Calculated results with some random noise added

* diamond cubic Si (Fd-3m), As_Si-Cl_i complex: approximate HSE06 binding energy when E_F lies at the valence band's top -0.61 eV